Calculated results with some random noise added

{"compound": "monoclinic hafnium dioxide", "space_group": "P21/c, No. 14", "system": "F-H pair (F_i–H_i)", "method": "approximate HSE06", "remark": "F_i–H_i can rearrange into a lower defect; F_i can rearrange into a lower defect", "binding energy (positive if they attract) (F_i(-1) + H_i(-1) → F_i–H_i(-2)) [eV]": -0.23}